| Formula | Symmetry | Functional | Result |
|---|---|---|---|
| (001) RaTh7Sc9Al7Os surface | Cmcm, #63 | ML-r2SCAN | surface formation energy 0.9 J m⁻² |
| Mg2Ge5N8 | Pmn21, #31 | ML-r2SCAN | bulk modulus B_0 149 GPa |